Estimated by a model fitted to DFT

* 3C-SiC, V_C-mediated N_C diffusion, q = +3: ML-estimated r2SCAN meta-GGA migration barrier 4.57 eV